Surrogate-model predictions

formula  space group  case  functional  result
o-hafnium oxide  Pca2_1  pair made of a Cu interstitial and a Ti-for-Hf substitution (Cu_i–Ti_Hf)  ML-estimated HSE06  E_bind for neutral defects (energy released on pairing) 2.2 eV
alpha-Al2O3  R-3c  Re on Al's site next to interstitial Li  estimated HSE06  E_bind for EF at midgap (energy released on pairing) -0.31 eV
diamond-cubic germanium  Fd-3m  pair made of a Cu interstitial and a substitutional Mo atom (Cu_i–Mo_Ge)  estimated HSE06  E_bind for (Mo_Ge–Cu_i)^+ formed from Mo_Ge^0 + Cu_i^+ (energy released on pairing) 0.43 eV
4H-silicon carbide  -  pair made of a Cr interstitial and a Co interstitial (Cr_i–Co_i)  ML-estimated HSE06  E_bind for neutral defects (energy released on pairing) 1.21 eV